tetragonal CuAlSe₂(110) covered by B1 ThSe(100) / ML-r2SCAN+rVV10 with HSE06 band edges (remark: this method failed a lab check) / n-SBH 0.80 eV
cubic SnTe(100) covered by tetragonal CoGa₃(001) / ML-r2SCAN+rVV10 with HSE06 band edges (remark: this method failed a lab check) / n-SBH 0.43 eV
InSe(0001) [P6₃/mmc] covered by cubic TbHg(111) / ML-r2SCAN+rVV10 with HSE06 band edges (remark: this method failed a lab check; 4f levels left out) / n-SBH 0.75 eV
hexagonal InN(0001)A covered by body-centered cubic Nb(110) / ML-r2SCAN+rVV10 with HSE06 band edges (remark: this method failed a lab check) / n-SBH -0.61 eV